Surrogate-model predictions

compound  space group  case  functional  remark  result
cubic yttrium oxide  Ia-3  Ni-Ge pair (Ni<sub>i</sub>–Ge<sub>Y</sub>)  ML-estimated HSE06  shallow levels aren't counted  (-/2-) defect level below the bottom of the conduction band 0.7 eV
4H-silicon carbide  -  Cr-Co pair (Cr<sub>i</sub>–Co<sub>i</sub>)  surrogate HSE06  shallow levels aren't counted  (3+/2+) defect level below the bottom of the conduction band 2.75 eV
BN  F-43m  Al on B's site next to Hf on B's site  ML-estimated HSE06  shallow levels aren't counted  (0/-) defect level below the bottom of the conduction band 0.73 eV
rhombohedral lanthanum aluminate  R-3c  Si-P pair (Si<sub>O</sub>–P<sub>La</sub>)  estimated HSE06  shallow levels aren't counted  (0/-) defect level below the bottom of the conduction band 1.65 eV
tetragonal rutile tin dioxide  -  Zr-N pair (Zr<sub>Sn</sub>–N<sub>O</sub>)  ML-estimated HSE06  shallow levels aren't counted  (4+/3+) defect level below the bottom of the conduction band 2.03 eV
corundum (alumina)  -  vacancy-vacancy pair (V<sub>Al</sub>–V<sub>Al</sub>)  ML-HSE06  shallow levels aren't counted  (2+/+) defect level below the bottom of the conduction band 7.32 eV
cubic indium oxide  -  Fe-Be pair (Fe<sub>i</sub>–Be<sub>In</sub>)  surrogate HSE06  shallow levels aren't counted  (+/0) defect level below the bottom of the conduction band 0.06 eV
zinc-blende gallium phosphide  F-43m  Fe-Ca pair (Fe<sub>Ga</sub>–Ca<sub>Ga</sub>)  ML-estimated HSE06  shallow levels aren't counted  (-/2-) defect level below the bottom of the conduction band 0.97 eV
monoclinic hafnium oxide  -  vanadium interstitial defect next to a Mg substitutional on Hf  ML-estimated HSE06  shallow levels aren't counted  (-/2-) defect level below the bottom of the conduction band 1 eV
cubic boron arsenide  -  Lu-Be pair (Lu<sub>B</sub>–Be<sub>B</sub>)  ML-estimated HSE06  shallow levels aren't counted  (0/-) defect level below the bottom of the conduction band 1.56 eV